# Values estimated by a neural network for possibly hypothetical materials (not first-principles results)

ML-r2SCAN+rVV10 on a learned potential's paths run on Sc4NiTe (P21/m), Te migration by the vacancy mechanism, path: the easiest finished: migration barrier = 1.7 eV
ML-HSE06 on a learned potential's paths run on HAsO2 (Pna21), interstitial H (H_i) diffusion, ion charge: 4, path: the easiest finished: migration barrier = 0.3 eV
ML-r2SCAN on a learned potential's paths run on strontium cobalt tantalum oxide SrCoTaO5 (C2/c), interstitial Ta (Ta_i) diffusion, ion charge: 2, path: the easiest finished: migration barrier = 1.7 eV
ML-HSE06 on a learned potential's paths run on calcium thallium oxide Ca3Tl2O6 (I4/mmm), Vac_Ca migration, ion charge: 2, path: the easiest finished: migration barrier = 0.7 eV
ML-r2SCAN+rVV10 on a learned potential's paths run on yttrium tin sulfide Y2SnS4 (R-3m), interstitial Y (Y_i) diffusion, ion charge: 2, path: the easiest finished: migration barrier = 1.5 eV
ML-r2SCAN on a learned potential's paths run on GaSeF (R-3m), F migration by the interstitial mechanism, charge: -1, path: the easiest finished: migration barrier = 0.4 eV
ML-r2SCAN on a learned potential's paths run on La2O2Se (I4/mmm), Vac_O migration, ion charge: -2, path: the easiest finished: migration barrier = 0.8 eV
ML-r2SCAN on a learned potential's paths run on barium tantalum oxide Ba2TaO5 (Pnma), Vac_Ba migration, ion charge: 2, path: the easiest finished: migration barrier = 1.2 eV